Learned estimates of DFT results for real and hypothetical materials.

| Compound | Theory | Remark | Ec − EF at the interface [eV] |
|---|---|---|---|
| Pt(111)/single-layer SnO | ML-r²SCAN+rVV10 with HSE06 band edges | this method failed a lab check | 1.79 |